Rough figures, taken from calculations and perturbed at random

monoclinic HfO2, nearest-neighbor pair of a copper atom at an interstitial site and silicon substituting for hafnium by approximate HSE06 -> transition level above valence band (+3/+2) 1.07 eV